# Machine-learning estimates (not calculations)

Compound; Space group; Functional; ε2^inter(2 eV)
SrPd4Bi12; #204; ML-r2SCAN+rVV10; 21.3